Surrogate-model predictions for real and hypothetical materials

At the ML-r2SCAN+rVV10 level, chromium palladium platinum selenide (CrPd2PtSe8) (space group P4mm, tetragonal) shows a plasma frequency of 2.5 eV. At the ML-HSE06 with spin–orbit coupling level, MgSe0.125S0.875/In0.625Al0.375As0.6875P0.3125 (substrate: In0.25Ga0.75As(110)) (remark: this method failed a lab check) shows a conduction band offset (In0.625Al0.375As0.6875P0.3125 relative to MgS0.875Se0.125) of -0.4 eV. At the ML-r2SCAN level, HfTi2Cu9 (space group R-3m) shows a K_0 of 152 GPa. According to ML-PBEsol, the (11-20) surface plane of Zr-Nb-V compound Zr3NbV8 (space group R3m, rhombohedral) has a specific surface energy of 2.3 J/m^2. At the ML-r2SCAN level, Ba in dilute solid solution in Nb shows a solution energy referenced to the solute's elemental chemical potential of 4.0 eV. At the ML-r2SCAN+rVV10 level, the (120) surface plane of Zn2Ge3O8 (space group Pmn2_1, orthorhombic) shows a specific surface energy of 1.4 J/m^2. At the ML-r2SCAN level, HfNi/a-SiO2 (remark: a learned potential made the glass; this method failed a lab check) shows an EWF of 3.8 eV. At the ML-r2SCAN with HSE06 band edges level, an O vacancy in ruthenium thorium oxide (RuThO4) (space group P-1, triclinic) (remark: further charges may be stable) shows a (0/1+) charge transition level above the VBM of 1.1 eV. According to ML-r2SCAN+rVV10, K4Au2SbAs (space group Amm2, orthorhombic) has an average lattice thermal conductivity κ_L at 300 K without isotope scattering (Boltzmann transport equation, r2SCAN) of 0.8 W/mK. According to ML-r2SCAN with HSE06 band edges, a Be-for-B substitution in BaB2S3O13 (space group Pnma, orthorhombic) (at the defect's most favorable μ limit) (remark: further charges may be stable) has a formation energy with the Fermi level at midgap of -0.8 eV. At the ML-r2SCAN level, the (110) surface plane of DyMoO4Br (space group C2/m, monoclinic) (from the bulk band edges) (remark: 4f levels left out) shows an ionisation energy of 7.8 eV. At the ML-r2SCAN+rVV10 level, the (010) surface plane of La-Mg-Cd compound La2Mg3Cd (space group Cc, monoclinic) shows a work function Φ of 3.3 eV. According to an ML model of a learned potential, amorphous Se68Sc20Mg12 oxynitride with 39% N has a mass density (ρ) of 3.9 g/cc. According to ML-r2SCAN with HSE06's shift, a-Al2O3-ZrO2-HfO2-La2O3 (molar ratio 49.6:39.7:7.6:3.1) (remark: a learned potential made the glass; this method failed a lab check) has a predicted E_g (Tauc) of 5.6 eV. According to ML-r2SCAN, quasi-harmonic to first order, Nb3C (space group Pmmn) has a direction-averaged linear expansion coefficient α_L(300 K) computed with the r2SCAN functional of 5 ppm/K. At the ML-r2SCAN level, yttrium magnesium oxide (Y2Mg2O5) (space group P-3m1, trigonal) shows a hole effective mass m_p* of 2.0 mₑ.